{"formula": "orthorhombic TlAg2Na", "sg": "Pmma", "xc": "ML-r²SCAN, quasi-harmonic to first order", "direction-averaged linear expansion coefficient αL(300 K) computed with the r2SCAN functional [×10⁻⁶ K⁻¹]": 30}
{"formula": "a-Al2O3/crystalline TiTa interface", "xc": "ML-r²SCAN", "remark": "a learned potential made the glass", "unrelaxed work of adhesion [J m⁻²]": 3.8}
{"formula": "orthorhombic Cu2CdGeS4(110) on top of double perovskite Ca3WO6(001)", "xc": "ML-r²SCAN+rVV10 with HSE06 band edges", "valence band offset (film relative to the substrate) [eV]": 2.1}
{"formula": "tetragonal CdTl2SiS4", "sg": "I-42m", "case": "temperature: 300", "xc": "ML-r²SCAN", "Tr(κL)/3 of the isotopically pure material at 300 K (BTE, r2SCAN functional) [W/m-K]": 0.6}
{"formula": "amorphous Si92Ba8 oxynitride with 48% N", "xc": "ML-r²SCAN", "remark": "a learned potential made the glass", "dielectric constant κ (static)": 7.1}
{"formula": "Tl on ZnO(10-10)", "xc": "ML-r²SCAN with HSE06 band edges", "remark": "this method failed a lab check", "n-SBH [eV]": 0.0}
{"formula": "palladium containing dissolved tin at 900 kelvin", "xc": "ML-r²SCAN", "free energy change per solute atom on segregation from the bulk to grain boundaries [eV]": -0.2}
{"formula": "tetragonal ScBaSe2F", "sg": "P4/mmm", "xc": "ML-r²SCAN+rVV10", "conduction-band effective mass [m₀]": 0.4}
{"formula": "trigonal CaSbAsO6", "sg": "P-31c", "xc": "ML-r²SCAN", "total (electronic + ionic) dielectric constant": 9}
{"formula": "amorphous Si50Y27Ca23 oxynitride with 6% N", "xc": "an ML model of a learned potential", "mass density [g cm⁻³]": 3.5}
{"formula": "tetragonal N24H20BNa", "sg": "I-42m", "xc": "ML-r²SCAN+rVV10", "hole mass [m₀]": 13}
{"formula": "hexagonal GaAg2Mg", "sg": "P6_3/mmc", "xc": "ML-r²SCAN", "K0 [GPa]": 81}
{"formula": "monoclinic As2TeS2", "sg": "Cm", "xc": "ML-HSEsol", "total (electronic + ionic) dielectric constant": 36}
{"formula": "tetragonal Ga2TeS2", "sg": "I4_1md", "xc": "ML-r²SCAN and r²SCAN+rVV10", "total (electronic + ionic) dielectric constant": 9}
{"formula": "cubic MgCd3Te4", "sg": "P-43m", "case": "point defect Te_{Mg}", "xc": "ML-HSE", "remark": "further charges may be stable", "acceptor level (-1/0) above Ev [eV]": 1.6}
{"formula": "hexagonal Ir3Fe3Y5Sr5", "sg": "P-6m2", "xc": "ML-SCAN", "E_form [eV atom⁻¹]": -0.2}